Machine-learning estimates, not calculations

At the estimated r²SCAN+rVV10 level, the L-Mg₂NF(001)/tetragonal Bi₂OS₂(001) interface shows a work of separation of 0.8 J/m2.
According to estimated r²SCAN+rVV10, the rock-salt HoS(100)/rhombohedral Ba₃As₂O₈(011̄2) interface (remark: this method failed a lab check: work of separation) has a work of separation of 1 J/m2.
At the estimated r²SCAN+rVV10 level, the B₂₇-TiB(101)/cubic BaZrO₃(100) interface (remark: this method failed a lab check: work of separation) shows a work of separation of 2.3 J/m2.
According to estimated r²SCAN+rVV10, the trigonal MgBe₂N₂(101̄1)/orthorhombic InGaN₂(100) [wurtzite (11-20)] interface has a work of separation of 1.2 J/m2.
According to estimated r²SCAN+rVV10, R-3m Sb(0001) on P63/mmc Zr(0001) has a work of separation of 1.8 J/m2.
At the estimated r²SCAN+rVV10 level, the hexagonal MgB₂(101̄0)/pyrite-type PdAs₂(100) interface shows a work of separation of 2 J/m2.
According to estimated r²SCAN+rVV10, the hexagonal NbN(101̄1)/monoclinic PbTi₃O₇(100) interface (remark: this method failed a lab check: work of separation) has a work of separation of 2.1 J/m2.
According to estimated r²SCAN+rVV10, Cr(110) on CaWO4(001) (scheelite structure) (remark: this method failed a lab check: a work of adhesion's change between two substrates) has a work of separation of 1.7 J/m2.
At the estimated r²SCAN+rVV10 level, P21/m TaS3(10-1) on Pmc21 ScAlN2(110) [wurtzite (10-10)] (remark: this method failed a lab check: work of separation) shows a work of separation of 0.9 J/m2.
According to estimated r²SCAN+rVV10, P42/mnm MoO2(100) on Fm-3m Mg2Sn(110) (remark: this method failed a lab check: work of separation) has a work of separation of 1.7 J/m2.
According to estimated r²SCAN+rVV10, P-43m Cu3VS4(110) on Immm Na2PtO2(001) has a work of separation of 1 J/m2.
At the estimated r²SCAN+rVV10 level, the cubic BaMoO₃(111)/fcc Au(111) interface shows a work of separation of 2.5 J/m2.
At the estimated r²SCAN+rVV10 level, P6/mmm YCo5(10-10) on P63/mmc Re(0001) shows a work of separation of 4.4 J/m2.
According to estimated r²SCAN+rVV10, the fluorite-type PrH₂(111)/tetragonal BiOCl(001) interface (remark: this method failed a lab check: work of separation) has a work of separation of 0.5 J/m2.
At the estimated r²SCAN+rVV10 level, the W(110)–ZrO₂(210) (polar orthorhombic hafnia type) interface (remark: this method failed a lab check: a work of adhesion's change between two substrates) shows a work of separation of 1.8 J/m2.
According to estimated r²SCAN+rVV10, the tetragonal Ni₃P(101)/hexagonal TaS₂(0001) interface has a work of separation of 1.4 J/m2.